Surrogate-model predictions for known or invented materials (not first-principles results):

At the ML-r2SCAN+rVV10 level, P2 S5 (011) [P21/c, monoclinic] shows a surface energy of 0.12 J m-2.
At the ML-r2SCAN level, a dilute solid solution of palladium in fcc Cu shows an impurity solution energy relative to its pure element of -0.33 eV.
According to ML-r2SCAN+rVV10, the (111) surface of KLiTe [P4/nmm] has a surface energy of 0.36 J m-2.
At the ML-HSEsol level, Ca3 Ga2 O6 [R3c, rhombohedral] shows a predicted E_gap of 4.84 eV.